These calculated values have been blurred a little, so none is exact

Formula & Space group & Case & Theory & Binding energy (N$_{C}^{+}$ + V$_{C}^{0}$ -> (N$_{C}$–V$_{C}$)$^{+}$, positive means attraction) [eV] \\
\hline
4H-SiC & P63mc & N on C's site next to a vacancy of C & approximate HSE06 & 0.42 \\